SnAl₁₀Ca₄Ge in C2/m, #12
functional: ML-r2SCAN meta-GGA
volume-normalised absorption cross-section of a small spherical particle in water over 400–700 nm: 10.9 μm²/μm³

Pd₆AlMg in P4/mmm, #123
functional: ML-r2SCAN meta-GGA
volume-normalised absorption cross-section of a small spherical particle in water over 400–700 nm: 15.7 μm²/μm³

Sc2In10Bi2P in P21/m
functional: ML-r2SCAN meta-GGA
volume-normalised absorption cross-section of a small spherical particle in water over 400–700 nm: 10.2 μm²/μm³

Fe2Co3Pd in Pma2
functional: ML-r2SCAN meta-GGA
volume-normalised absorption cross-section of a small spherical particle in water over 400–700 nm: 13.7 μm²/μm³

Au₃Pd₂Sc in P6/mmm, #191
functional: ML-r2SCAN meta-GGA
volume-normalised absorption cross-section of a small spherical particle in water over 400–700 nm: 15.7 μm²/μm³

InZnTi₂ in P4/mmm, #123
functional: ML-r2SCAN meta-GGA
volume-normalised absorption cross-section of a small spherical particle in water over 400–700 nm: 15.1 μm²/μm³

RhPt₃Ba in I4mm, #107
functional: ML-r2SCAN meta-GGA
volume-normalised absorption cross-section of a small spherical particle in water over 400–700 nm: 15.9 μm²/μm³

PtNi₂ in Pnma, #62
functional: ML-r2SCAN meta-GGA
volume-normalised absorption cross-section of a small spherical particle in water over 400–700 nm: 13.1 μm²/μm³

Zr4Ta2Al3C3 in C2/c
functional: ML-r2SCAN meta-GGA
volume-normalised absorption cross-section of a small spherical particle in water over 400–700 nm: 13.5 μm²/μm³

Pt₉TaO₂ in P4/mmm, #123
functional: ML-r2SCAN meta-GGA
volume-normalised absorption cross-section of a small spherical particle in water over 400–700 nm: 10.2 μm²/μm³

Pt₄PdY₂Si₃ in P4̄m2, #115
functional: ML-r2SCAN meta-GGA
volume-normalised absorption cross-section of a small spherical particle in water over 400–700 nm: 20.8 μm²/μm³

Ni₃Pa₂Zr₅ in P6₃mc, #186
functional: ML-r2SCAN meta-GGA
volume-normalised absorption cross-section of a small spherical particle in water over 400–700 nm: 13.2 μm²/μm³

RhZn₂O₃ in Immm, #71
functional: ML-r2SCAN meta-GGA
volume-normalised absorption cross-section of a small spherical particle in water over 400–700 nm: 16.9 μm²/μm³

TaZn in P63/mmc
functional: ML-r2SCAN meta-GGA
volume-normalised absorption cross-section of a small spherical particle in water over 400–700 nm: 13.2 μm²/μm³

W₂Pt₃Ir₉Sc₂ in P4/mmm, #123
functional: ML-r2SCAN meta-GGA
volume-normalised absorption cross-section of a small spherical particle in water over 400–700 nm: 8.45 μm²/μm³

In₂MgTh in P4/mmm, #123
functional: ML-r2SCAN meta-GGA
volume-normalised absorption cross-section of a small spherical particle in water over 400–700 nm: 16.4 μm²/μm³

Bi₂Ni₂Nd in P4/nmm, #129
functional: ML-r2SCAN meta-GGA
volume-normalised absorption cross-section of a small spherical particle in water over 400–700 nm: 16.5 μm²/μm³

Y2CdGa in Fm-3m
functional: ML-r2SCAN meta-GGA
volume-normalised absorption cross-section of a small spherical particle in water over 400–700 nm: 13.6 μm²/μm³

La4MgBiSe2 in P2/m
functional: ML-r2SCAN+rVV10
volume-normalised absorption cross-section of a small spherical particle in water over 400–700 nm: 19.8 μm²/μm³

Se4NiAu2 in R-3m
functional: ML-r2SCAN meta-GGA
volume-normalised absorption cross-section of a small spherical particle in water over 400–700 nm: 23.2 μm²/μm³

SnPt₂Pd₄ in C2/m, #12
functional: ML-r2SCAN meta-GGA
volume-normalised absorption cross-section of a small spherical particle in water over 400–700 nm: 16.9 μm²/μm³

GaRu₃Fe₄ in R3̄m, #166
functional: ML-r2SCAN meta-GGA
volume-normalised absorption cross-section of a small spherical particle in water over 400–700 nm: 9.5 μm²/μm³

CuMg₄Ba in Pmma, #51
functional: ML-r2SCAN meta-GGA
volume-normalised absorption cross-section of a small spherical particle in water over 400–700 nm: 19.2 μm²/μm³

Al₁₂Pd₆Sr in R3̄m, #166
functional: ML-r2SCAN meta-GGA
volume-normalised absorption cross-section of a small spherical particle in water over 400–700 nm: 12.2 μm²/μm³

Sr2MgSn8 in P4/mmm
functional: ML-r2SCAN meta-GGA
volume-normalised absorption cross-section of a small spherical particle in water over 400–700 nm: 12.6 μm²/μm³

YSc2Al10Ni10Pd in P4/mmm
functional: ML-r2SCAN meta-GGA
volume-normalised absorption cross-section of a small spherical particle in water over 400–700 nm: 19.6 μm²/μm³

LaDyHoCo2Cu3 in P4mm
functional: ML-r2SCAN meta-GGA
volume-normalised absorption cross-section of a small spherical particle in water over 400–700 nm: 18.0 μm²/μm³

AuCu₆Ga₂ScLa₁₂ in Amm2, #38
functional: ML-r2SCAN meta-GGA
volume-normalised absorption cross-section of a small spherical particle in water over 400–700 nm: 21.0 μm²/μm³

Sr3TaNb3N8 in R-3m
functional: ML-r2SCAN meta-GGA
volume-normalised absorption cross-section of a small spherical particle in water over 400–700 nm: 7.50 μm²/μm³

Al₃AgCa₃ in C2/m, #12
functional: ML-r2SCAN meta-GGA
volume-normalised absorption cross-section of a small spherical particle in water over 400–700 nm: 29.1 μm²/μm³

AgNi₆ in Immm, #71
functional: ML-r2SCAN meta-GGA
volume-normalised absorption cross-section of a small spherical particle in water over 400–700 nm: 16.6 μm²/μm³

Sr2Ti2BeGa3Au2 in C2/m
functional: ML-r2SCAN meta-GGA
volume-normalised absorption cross-section of a small spherical particle in water over 400–700 nm: 17.4 μm²/μm³